Estimated by a model fitted to DFT

formula	space group	case	method	remark	result
silicon	-	P-on-Si substitution in the first coordination shell of the Pd-on-Si substitution	ML-predicted HSE06	shallow levels aren't counted	+1/0 level, VBM-referenced 0.55 eV
Hf0.5Zr0.5O2 in hafnia's polar orthorhombic form, with Hf and Zr in alternate (001) planes	-	B on Hf's site next to Zr on O's site	surrogate HSE06	shallow levels aren't counted	ε(-1/-2) referenced to the valence band edge 4.93 eV
monoclinic HfO2	-	interstitial N and the V_Hf defect side by side	estimated HSE06	shallow levels aren't counted	transition level above valence band (-5/-7) 4.33 eV
beta-SiC	-	interstitial Mn atom next to a vanadium dopant on a C site	ML-hybrid DFT (HSE06)	shallow levels aren't counted	transition level above valence band (+4/+3) 0.01 eV
theta-Al2O3	-	V_O-Ni_i pair	surrogate HSE06	shallow levels aren't counted	(0/-1) level measured from the valence band maximum 6.16 eV
w-AlN	-	Ta_Al-Y_Al pair	ML-predicted HSE06	shallow levels aren't counted	-1/-2 ionization level above the VBM 5.47 eV
β-Si3N4	-	complex of La at a Si site and interstitial Li	ML-HSE06	shallow levels aren't counted	ε(0/-2) − E_V 5.18 eV
monoclinic ZrO2	-	complex of Ag at a Zr site and interstitial Cl	ML-estimated HSE06	shallow levels aren't counted	-2/-3 charge-state transition energy above the VBM 3.09 eV
HfSiO4	I41/amd	one S atom in place of a host O atom adjacent to one Nb atom in place of a host Si atom	surrogate HSE06	shallow levels aren't counted	location of ε(-2/-3) above the valence band edge 6.94 eV